Machine-learning estimates, not calculations

ML-predicted r2SCAN+rVV10 predicts that Cmcm YSi(111) on Cmmm CdUO4(010) (remark: this method failed a lab check: work of separation) has an ideal work of separation (W_sep) of 1.86 J/m^2.
ML-predicted r2SCAN+rVV10 gives tetragonal NbAs(101) grown on tetragonal BaS3(100) (remark: this method failed a lab check: work of separation) an ideal work of separation (W_sep) of 2.27 J/m^2.
ML-predicted r2SCAN+rVV10 predicts that cubic LiGa(111) grown on tetragonal Gd2BiO2(101) has an ideal work of separation (W_sep) of 1.06 J/m^2.
ML-predicted r2SCAN+rVV10 predicts that orthorhombic SrSnO3(010) grown on cubic MgAl2O4(100) has an ideal work of separation (W_sep) of 2.49 J/m^2.
ML-predicted r2SCAN+rVV10 predicts that orthorhombic Cd2GeAs4(001) grown on HfO2(100) (Pca21) has an ideal work of separation (W_sep) of 0.65 J/m^2.
ML-predicted r2SCAN+rVV10 predicts that cubic LiGa(100) grown on cubic AcH2(110) has an ideal work of separation (W_sep) of 1.26 J/m^2.
ML-predicted r2SCAN+rVV10 predicts that P4/nmm TaMoN(001) on Pa-3 MgTe2(100) (remark: this method failed a lab check: work of separation) has an ideal work of separation (W_sep) of 0.89 J/m^2.
ML-predicted r2SCAN+rVV10 predicts that Pn-3m Cu2O(110) on R-3 Ba2BiSbO6(10-14) has an ideal work of separation (W_sep) of 0.95 J/m^2.
ML-predicted r2SCAN+rVV10 predicts that Fm-3m TaN(100) on Pm-3m NbRh3(100) has an ideal work of separation (W_sep) of 3.93 J/m^2.
ML-predicted r2SCAN+rVV10 predicts that hexagonal SrAg5(0001) grown on tetragonal TiAl(110) has an ideal work of separation (W_sep) of 2.48 J/m^2.
ML-predicted r2SCAN+rVV10 predicts that hexagonal MoTe2(0001) grown on rhombohedral KPrS2(0001) has an ideal work of separation (W_sep) of 0.23 J/m^2.
ML-predicted r2SCAN+rVV10 gives hexagonal Hf(10-11) grown on orthorhombic SrCaSn(001) (remark: this method failed a lab check: work of separation) an ideal work of separation (W_sep) of 1.67 J/m^2.
ML-predicted r2SCAN+rVV10 gives I-42d AgInTe2(110) on Fm-3m SrO(100) an ideal work of separation (W_sep) of 0.39 J/m^2.
ML-predicted r2SCAN+rVV10 predicts that Imm2 Cu2SnTe3(101) on P6/mmm Li3N(11-20) (remark: this method failed a lab check: work of separation) has an ideal work of separation (W_sep) of 1.37 J/m^2.
ML-predicted r2SCAN+rVV10 predicts that cubic NdPt2(110) grown on tetragonal BaWO4(001) (remark: this method failed a lab check: work of separation) has an ideal work of separation (W_sep) of 1.02 J/m^2.
ML-predicted r2SCAN+rVV10 gives orthorhombic SrHfO3(010) grown on cubic KTaO3(110) an ideal work of separation (W_sep) of 1.32 J/m^2.